Approximate values from a learned model for real and hypothetical materials.

- intermetallic Y4IrIn (F-43m): ML-r²SCAN cohesive energy with SOC 4.82 eV/atom
- Pt7H12O10SZn (Cc): ML-r2SCAN+rVV10 shifted to the HSE06 gap refractive index n (λ = 589 nm) 2.63
- lanthanum aluminum copper germanide La2Al4CuGe3 (R3m): ML-r²SCAN absorption cross section per particle volume (C_abs/V) for a small sphere immersed in water, 700 to 1350 nm 4.42 μm²/μm³
- Li2GeO3 (Cmc2_1): ML-r²SCAN longitudinal piezoelectric d constant maximised over direction 10.0 pC/N
- Zr4TaN5 (I4): ML-r²SCAN Fermi-level DOS including spin-orbit effects 0.324 per eV per atom
- barium hafnium magnesium oxide BaHf4MgO10 (Cmcm): ML-r2SCAN shifted to the HSE06 gap index of refraction along c at a wavelength of 589 nm 1.95
- nickel aluminum selenide Ni2Al2Se5 (P-3m1): ML-r2SCAN+rVV10 hole density-of-states effective mass 3.12 m0
- Pt2SeS2 (C2/m): ML-r²SCAN optical dielectric constant (real part, 633 nm) 7.9
- C22H34Cl2Ni2O20 (P-1): ML-r2SCAN+rVV10 Debye temperature 370 K
- USiS (I4/mmm): ML-r²SCAN optical dielectric constant (real part, 633 nm) 3.9
- sodium osmium nitride Na4OsN3 (P-1), 300 K: ML-r²SCAN lattice thermal diffusivity 1.16 mm²/s
- Cu8Ag15Ge6Bi6As (P4mm): ML-r²SCAN reflectivity (450 nm) 58.2 %
- indium bromide InBr2 (I4/mmm): ML-HSE06 estimated min. direct gap 3.04 eV
- Na3NSeO3 (R3c), neutral N vacancy (V_{N}), in the nitrogen-rich limit: ML-r²SCAN change in net magnetic moment 1.03 Bohr magnetons
- intermetallic Ca2YSn6Bi7 (P2_12_12_1): ML-r2SCAN+rVV10 reflectivity (550 nm) 66.4 %
- ZnVF6 (P-1): ML-HSE06 sub-bandgap reflectance 0.0501
- barium manganese fluoride BaMnF4 (I4_1/a): ML-HSE06 estimated min. direct gap 5.70 eV
- intermetallic Ca6La10Zn4Co5 (P4/mmm): ML-r²SCAN Q_LSP (−ε′/ε″) at 633 nm 0.34
- IrGeSbAs (R3m): ML-r2SCAN+rVV10 total magnetic moment per atom 0.000 Bohr magnetons per atom
- Sc6Zn2ON (Fm-3m): ML-r²SCAN lowest volume plasmon energy E_p 8.0 eV
- In(101)/Si-terminated W5Si3(110) interface: ML-r2SCAN+rVV10 (remark: this method failed a lab check) angle of contact 0 °
- DyNiGa4 (Cmcm): ML-r²SCAN (remark: 4f moments left out) total magnetic moment per atom 0.000 Bohr magnetons per atom
- intermetallic NiPt4Cu2 (Cmmm): ML-r²SCAN Fermi-level DOS including spin-orbit effects 0.70 per eV per atom
- intermetallic ScGaNb3 (Cm): ML-r²SCAN absorption cross section per particle volume (C_abs/V) for a small sphere immersed in water, 700 to 1350 nm 3.96 μm²/μm³
- NaLiGeWN4 (I-4), neutral N vacancy (V_{N}): ML-r²SCAN net magnetic moment of the vacancy supercell relative to the pristine supercell 1.007 Bohr magnetons
- Sr4Al6O12Te (I-43m): ML-r2SCAN shifted to the HSE06 gap threshold energy for direct absorption of 10 per micrometer 4.69 eV
- scandium hafnium tantalum nitride Sc3Hf2TaN6 (C2/m): ML-r²SCAN lowest principal unscreened plasma frequency 5.20 eV
- InAs/In0.125Al0.875As on GaAs(110): ML-HSE06+SOC estimated band gap E_g of InAs 0.318 eV
- potassium holmium molybdenum oxide KHoMo2O8 (C2/c): ML-r²SCAN conduction-band Fröhlich electron–phonon coupling constant 5.8
- intermetallic NiPdGa2 (P2_1): ML-r²SCAN lowest principal unscreened plasma frequency 3.71 eV
- CaLu2HfSe6 (P4/nmm): ML-r²SCAN F_vib(1000 K) -458 meV atom⁻¹
- CsNO3 (Pnma): ML-r2SCAN+D4 total magnetic moment per atom 0.000 Bohr magnetons per atom